Within ML-r2SCAN with hybrid band edges, InGaAs2 with an a-Ge0.7Hf0.3O2 overlayer (remark: a learned potential made the glass; this method failed a lab check) is found to have a conduction band offset Ec(Ge0.7Hf0.3O2) − Ec(InGaAs2) of 2.07 eV.
GaN with an a-Y0.9Zr0.1O1.13N0.28 overlayer was studied in ML-r2SCAN with hybrid band edges (remark: a learned potential made the glass; this method failed a lab check), where its conduction band offset Ec(Y0.9Zr0.1O1.13N0.28) − Ec(GaN) equals 1.10 eV.
Within ML-r2SCAN with hybrid band edges, Ge with an a-LaO0.91N0.39 overlayer (remark: a learned potential made the glass; this method failed a lab check) is found to have a conduction band offset Ec(La1O0.91N0.39) − Ec(Ge) of 1.39 eV.
1L-WSe2 with an a-B0.7Dy0.3O1.5 overlayer was studied in ML-r2SCAN with hybrid band edges (remark: a learned potential made the glass; this method failed a lab check; 4f levels left out), where its conduction band offset Ec(B0.7Dy0.3O1.5) − Ec(WSe2) equals 2.40 eV.
Within ML-r2SCAN with hybrid band edges, GaAs with an a-Ti0.8Si0.2O2 overlayer (remark: a learned potential made the glass; this method failed a lab check) is found to have a conduction band offset Ec(Ti0.8Si0.2O2) − Ec(GaAs) of 0.89 eV.
Within ML-r2SCAN with hybrid band edges, GaN with an a-Y0.7Si0.3O1.41N0.16 overlayer (remark: a learned potential made the glass; this method failed a lab check) is found to have a conduction band offset Ec(Y0.7Si0.3O1.41N0.16) − Ec(GaN) of 2.05 eV.
Within ML-r2SCAN with hybrid band edges, 4H-SiC with an a-Y0.9Zn0.1O1.45 overlayer (remark: a learned potential made the glass; this method failed a lab check) is found to have a conduction band offset Ec(Y0.9Zn0.1O1.45) − Ec(4H-SiC) of -0.27 eV.
Within ML-r2SCAN with hybrid band edges, Si with an a-Ti0.7Nb0.3O2.15 overlayer (remark: a learned potential made the glass; this method failed a lab check) is found to have a conduction band offset Ec(Ti0.7Nb0.3O2.15) − Ec(Si) of 0.14 eV.
Within ML-r2SCAN with hybrid band edges, 4H-SiC with an a-Si0.9Ta0.1O1.25P0.53 overlayer (remark: a learned potential made the glass; this method failed a lab check) is found to have a conduction band offset Ec(Si0.9Ta0.1O1.25P0.53) − Ec(4H-SiC) of 2.21 eV.
Within ML-r2SCAN with hybrid band edges, after melting in r2SCAN, Si with an a-Ta0.7Lu0.3O2.2 overlayer (remark: this method failed a lab check) is found to have a conduction band offset Ec(Ta0.7Lu0.3O2.2) − Ec(Si) of 0.89 eV.
Within ML-r2SCAN with hybrid band edges, 4H-SiC with an a-Ho0.8In0.2O1.5 overlayer (remark: a learned potential made the glass; this method failed a lab check; 4f levels left out) is found to have a conduction band offset Ec(Ho0.8In0.2O1.5) − Ec(4H-SiC) of -0.79 eV.
Within ML-r2SCAN with hybrid band edges, amorphous Zr0.9Nb0.1O2.05 on Si (remark: a learned potential made the glass; this method failed a lab check) is found to have a conduction band offset Ec(Zr0.9Nb0.1O2.05) − Ec(Si) of 0.85 eV.